These calculated values have been blurred a little, so none is exact

| formula | space group | system | method | remark | result |
|---|---|---|---|---|---|
| bixbyite In2O3 | - | Sn on In's site next to a vacancy of In | approximate HSE06 | the host may rearrange around Sn_In–v_In(+1) | energy gain upon Sn_In(+1) + v_In(0) → Sn_In–v_In(+1) 0.65 eV |
| diamond-cubic Ge | Fd-3m | V_Ge-F_i complex | approximate HSE06 | - | binding energy (positive if they attract) (v_Ge(0) + F_i(+1) → v_Ge–F_i(+1)) 2.09 eV |
| β-Si3N4 | - | complex of Al in place of one Si atom and substitutional C on the Si sublattice | approximate HSE06 | - | binding energy (positive if they attract) (Al_Si(-1) + C_Si(-1) → Al_Si–C_Si(-2)) 0.31 eV |
| SiGe, ordered as zinc blende (the real alloy is random) | - | B on Ge's site next to Sb on Si's site | approximate HSE06 | - | E_B (neutral) 2.02 eV |
| InGaZnO4 | P2/m | vacancy of Zn next to interstitial H, an ordered alloy | approximate HSE06 | the host may rearrange around v_Zn(0) | neutral-state association energy 3.24 eV |
| α-quartz SiO2 | - | Cu interstitial beside C at a Si site | approximate HSE06 | C_Si–Cu_i(-3) can rearrange into a lower defect; the host may rearrange around C_Si–Cu_i(-3); some electrons of C_Si–Cu_i(-3) may be the host's own; C_Si–Cu_i(-3) may not be converged; C_Si–Cu_i can rearrange into a lower defect; some electrons of C_Si(-2) may be the host's own; the host may rearrange around C_Si(-2); the host may rearrange around Cu_i(-1) | pair binding energy at total charge -3 1.84 eV |
| In0.5Ga0.5As, with In and Ga in alternate (001) planes (the real alloy is mostly random) | - | In monovacancy directly beside one Si atom in place of a host Ga atom | approximate HSE06 | Si_Ga–v_In(-1) can rearrange into a lower defect; Si_Ga–v_In can rearrange into a lower defect; v_In can rearrange into a lower defect | binding energy when E_F lies at mid-gap 0.69 eV |
| h-BN | P63/mmc | nearest-neighbor pair of a N vacancy and Be in place of one B atom | approximate HSE06 | - | binding energy (positive if they attract) (Be_B(-1) + v_N(+1) → Be_B–v_N(0)) 2.81 eV |
| tetragonal SrTiO3 | I4/mcm | Na at a Sr site next to substitutional Na on the Sr sublattice | approximate HSE06 | sensitive to the host's soft mode; the perfect host can distort, which the reference lacks; the host may rearrange around Na_Sr–Na_Sr(0) | binding energy, neutral complex from neutral partners 0.14 eV |
| bixbyite Sc2O3 | - | H interstitial as a nearest neighbour of Mg occupying one Sc site | approximate HSE06 | the host may rearrange around Mg_Sc(+1) | Fermi-level-dependent binding energy at the host's own trapped hole's level 0.25 eV |
| hexagonal La2O3 | P-3m1 | H_i-O_i complex | approximate HSE06 | - | binding energy in the neutral charge state 2.85 eV |
| 3C-GaP | - | S_P-S_P complex | approximate HSE06 | the host may rearrange around S_P–S_P(0) | equilibrium binding energy at the conduction band's bottom 0.88 eV |
| HfZrO4 | Pc | complex of W substituting for Hf and interstitial O at nearest-neighbour separation, an ordered alloy | approximate HSE06 | - | pair binding energy (W_Hf(+1) + O_i(-2) → W_Hf–O_i(-1)) 0.44 eV |
| monoclinic ZrO2 | P21/c | first-neighbour pair formed by the V_O defect and substitutional Ta on the Zr site | approximate HSE06 | - | binding energy (positive if they attract) (between neutral defects) 0.98 eV |
| zinc-blende GaAs | - | complex of the As-on-Ga substitution and Mg occupying one Ga site at nearest-neighbour separation | approximate HSE06 | - | equilibrium binding energy at mid-gap 0.69 eV |
| wurtzite BeO | - | vacant O site beside substitutional B on the Be sublattice | approximate HSE06 | B_Be–v_O(-5) can rearrange into a lower defect; B_Be–v_O(-5) is lower with its parts further apart; some electrons of B_Be–v_O(-5) may be the host's own; B_Be–v_O(-5) may not be converged; B_Be–v_O can rearrange into a lower defect | fixed-charge binding energy (q = -5) 0.19 eV |
| β-Ga2O3 | - | Si occupying one Ga site paired with a vacancy on the O sublattice at nearest-neighbour distance | approximate HSE06 | Si_Ga–v_O(+3) has rearranged away from the named sites | binding energy of the pair in charge state +3 -0.55 eV |
| HfSiO4 | I41/amd | first-neighbour pair formed by the P-on-Si substitution and substitutional P on the Si site | approximate HSE06 | some electrons of P_Si–P_Si(-6) may be the host's own; P_Si–P_Si(-6) may not be converged; the host may rearrange around P_Si–P_Si(-6); some electrons of P_Si(-5) may be the host's own; P_Si(-5) may not be converged | binding energy (positive if they attract) (Fermi level at the conduction band's bottom) -2.47 eV |
| rutile SnO2 | - | V_Sn-H_i pair | approximate HSE06 | v_Sn–H_i can rearrange into a lower defect; v_Sn can rearrange into a lower defect | energy released by the reaction v_Sn(-3) + H_i(+1) → v_Sn–H_i(-2) 2.88 eV |
| monoclinic HfO2 | - | single O vacancy and the C-on-O substitution on neighbouring sites | approximate HSE06 | C_O–v_O(+8) may not be converged; the host may rearrange around C_O(+6); C_O(+6) may not be converged | binding energy (Fermi level at the host's own trapped hole's level) -2.48 eV |
| wurtzite ZnO | - | vacant Zn site beside N on the O site | approximate HSE06 | N_O–v_Zn can rearrange into a lower defect | charge-conserving binding energy for N_O(0) + v_Zn(-2) → N_O–v_Zn(-2) 0.97 eV |
| Cu2O | Pn-3m | nearest-neighbor pair of a V_O vacancy and Mg substituting for Cu | approximate HSE06 | Mg_Cu–v_O(0) has rearranged away from the named sites | complex binding energy, Mg_Cu(0) + v_O(0) → Mg_Cu–v_O(0) 0.36 eV |
| silicon | - | Mn at an interstitial site adjacent to the Au_Si substitutional defect | approximate HSE06 | - | energy gain upon Au_Si(-1) + Mn_i(+1) → Au_Si–Mn_i(0) 1.65 eV |
| wurtzite GaN | P63mc | Cd_Ga-Fe_Ga pair | approximate HSE06 | - | binding energy (attraction positive) for Cd_Ga(-1) + Fe_Ga(0) → Cd_Ga–Fe_Ga(-1) -0.28 eV |